Calculated results with some random noise added

1. Si (Fd-3m), S migration by the vacancy mechanism, diamond-cubic, on Si's site, paired with a vacancy of Si, charge 0: approximate r2SCAN (remark: By r2SCAN's final energies the form with 2 unpaired electrons is 0.03 eV lower, but its own barrier failed a test; By HSE06's final energies the form with 2 unpaired electrons is 0.12 eV lower, but its own barrier failed a test) migration barrier (in all three dimensions) 2.02 eV